crystal, space group, functional, plasma frequency ω_p [eV]
La7MgIn4Ge16Rh12, P-4m2, ML-r²SCAN, 3.27
Co2K5Zn, "I4/mmm, #139", ML-r²SCAN, 2.19
Pd2Cu3, "Cmcm, #63", ML-r²SCAN, 5.79
La3Sn2Na2N3, I4/mmm, ML-r²SCAN, 3.17